Machine-learning estimates, not calculations

orthorhombic Sb$_{2}$Se$_{3}$(100) with a CsCl-type ThTe(100) overlayer was studied in estimated r2SCAN+rVV10 (remark: this method failed a lab check: work of separation), where its work of separation equals 3.38 J/m².
Within estimated r2SCAN+rVV10, trigonal MgI$_{2}$(0001) with an orthorhombic PtF$_{4}$(100) overlayer is found to have a work of separation of 0.25 J/m².